Estimated by a model fitted to DFT

Compound  Method  Remark  Work of separation [J/m²]
Nb(111) deposited on Nb3Au(111)  estimated r²SCAN+rVV10  -  4.18
VIr3(111) deposited on SrZn2P2(0001)  estimated r²SCAN+rVV10  this method failed a lab check: work of separation  2.29
Ti5Al2C3(0001) deposited on TeO3(01-12)  estimated r²SCAN+rVV10  this method failed a lab check: work of separation  10.31
Nb3Au(100) deposited on c-BN(100)  estimated r²SCAN+rVV10  this method failed a lab check: work of separation  4.43
CuTe(001) deposited on RbCaF3(100)  estimated r²SCAN+rVV10  this method failed a lab check: work of separation  0.21
Bi(0001) on ZrO2(110) (polar orthorhombic hafnia structure)  estimated r²SCAN+rVV10  this method failed a lab check: a work of adhesion's change between two substrates  0.48
Fm-3m Cu(100) on R-3m KErS2(0001)  estimated r²SCAN+rVV10  this method failed a lab check: work of separation  0.36
YGe3(021) deposited on Cu2GeTe3(101)  estimated r²SCAN+rVV10  -  1.15
Fm-3m Ir(110) on Pm-3m Pd3Sn(110)  estimated r²SCAN+rVV10  -  4.95
Pmmn TaNi3(001) on C2/m As2Te3(001)  estimated r²SCAN+rVV10  this method failed a lab check: work of separation  2.33
TaN(10-10) (P-6m2) deposited on Ir2P(110)  estimated r²SCAN+rVV10  -  2.11
Pm-3m HoHg(110) on P63/mmc V2GaC(10-10)  estimated r²SCAN+rVV10  -  2.05
VTc(110) deposited on TiB(210)  estimated r²SCAN+rVV10  -  4.89
Sr(001)/HfO2(210) (polar orthorhombic hafnia structure)  estimated r²SCAN+rVV10  this method failed a lab check: a work of adhesion's change between two substrates  1.39
hexagonal La(0001) deposited on Ru2Si(100)  estimated r²SCAN+rVV10  -  4.17
P63/mmc MnSb(10-11) on P63/mmc Ti2GaN(0001)  estimated r²SCAN+rVV10  -  3.46
NiSi2(111) deposited on NbB(010)  estimated r²SCAN+rVV10  -  4.18
Ru(10-10) deposited on Co2FeGa(100)  estimated r²SCAN+rVV10  -  5.44
Ca(001)/HfSi2(101) (C49 structure)  estimated r²SCAN+rVV10  this method has passed no lab check, and failed one on pairs that react  1.85
YPt2(111) deposited on Ta2O5(100)  estimated r²SCAN+rVV10  this method failed a lab check: work of separation  2.28
Pm-3n Nb3Te(100) on P63/mmc NiSb(10-10)  estimated r²SCAN+rVV10  -  2.61
TaN(11-20) (P-6m2) deposited on Mo3B2(100)  estimated r²SCAN+rVV10  -  3.97
PdTe2(0001) deposited on GdTaO4(010)  estimated r²SCAN+rVV10  this method failed a lab check: work of separation  0.34
V2C(111) deposited on BaTe2(100)  estimated r²SCAN+rVV10  this method failed a lab check: work of separation  2.17
PbSb2O6(11-20) deposited on ilmenite-type CaSnO3(01-12)  estimated r²SCAN+rVV10  -  1.98
Ir(111) deposited on RbHoSe2(10-14)  estimated r²SCAN+rVV10  this method failed a lab check: work of separation  1.43
V(111) deposited on Rh(111)  estimated r²SCAN+rVV10  -  5.74
Pd(111) on TaSi2(10−11) (C40 structure)  estimated r²SCAN+rVV10  this method has passed no lab check, and failed one on pairs that react  4.27
Ti2O(10-10) deposited on ThSe(100)  estimated r²SCAN+rVV10  -  2.35
La(111)/YPO4(100) (zircon structure)  estimated r²SCAN+rVV10  this method failed a lab check: a work of adhesion's change between two substrates  1.15
MgGeN2(100) deposited on tetragonal ZrO2(101)  estimated r²SCAN+rVV10  -  2.14
Mg(0001)/MoSi2(110) (molybdenum disilicide structure)  estimated r²SCAN+rVV10  this method has passed no lab check, and failed one on pairs that react  1.96